Estimated by a model fitted to DFT

thorium(IV) phosphide (110) [I$\bar{4}$3d] deposited on strontium sulfide (100) [Fm$\bar{3}$m] was studied in ML-predicted r2SCAN+rVV10, where its work of separation (WoS) equals 0.77 J/m².

Within ML-predicted r2SCAN+rVV10, hafnium(0001) [P6$_3$/mmc] deposited on niobium-germanium(111) [Pm$\bar{3}$n] is found to have a work of separation (WoS) of 3.71 J/m².

a tetragonal MoSi₂(001)/orthorhombic Ag₂BaSnSe₄(001) stack was studied in ML-predicted r2SCAN+rVV10 (remark: this method failed a lab check: work of separation), where its work of separation (WoS) equals 1.08 J/m².

Within ML-predicted r2SCAN+rVV10, MnIr(112) [P4/mmm] deposited on SRO(010) [Pnma] is found to have a work of separation (WoS) of 3.59 J/m².

Hf$_3$Te$_2$(001) [I4/mmm] deposited on Pm(0001) [P6$_3$/mmc] was studied in ML-predicted r2SCAN+rVV10, where its work of separation (WoS) equals 1.44 J/m².

Within ML-predicted r2SCAN+rVV10, Im-3m Ta(110) on P63/mmc Er(10-11) is found to have a work of separation (WoS) of 3.24 J/m².

rock salt-type potassium chloride (001) with a cobalt aluminide (110) overlayer was studied in ML-predicted r2SCAN+rVV10 (remark: this method failed a lab check: a work of adhesion's change between two substrates), where its interfacial cleavage energy equals 0.35 J/m².

P42/mnm RuO2(110) on P4/nmm BiOI(001) was studied in ML-predicted r2SCAN+rVV10 (remark: this method failed a lab check: work of separation), where its work of separation (WoS) equals 0.37 J/m².

Within ML-predicted r2SCAN+rVV10, niobium(100) [Im$\bar{3}$m] deposited on gold(110) [Fm$\bar{3}$m] is found to have a work of separation (WoS) of 4.18 J/m².

Within ML-predicted r2SCAN+rVV10, trinickel diselenide (10$\bar{1}$1) [R32] deposited on silver chloride (100) [Fm$\bar{3}$m] (remark: this method failed a lab check: work of separation) is found to have a work of separation (WoS) of 0.69 J/m².

Within ML-predicted r2SCAN+rVV10, rutile-type osmium dioxide (110) with a hafnium(0001) overlayer (remark: this method has passed no lab check, and failed one on pairs that react) is found to have an interfacial cleavage energy of 5.16 J/m².

Within ML-predicted r2SCAN+rVV10, P63/mmc Lu(10-11) on P21/m TaSe3(10-1) is found to have a work of separation (WoS) of 3.04 J/m².